{"formula": "yttrium tungsten boride (YWB4)", "sg": "Pbam", "case": "(211) facet", "xc": "ML-r²SCAN", "electron work function [eV]": 4.09}